# Output of a DFT surrogate for possibly hypothetical materials (not first-principles results)

ML-r²SCAN+rVV10 run on MgAl3NOCl12 (Cm) finished: shear modulus of elasticity = 6 GPa
ML-DFT (PBEsol) run on MgZnIn (F-43m) finished: shear modulus of elasticity = 23 GPa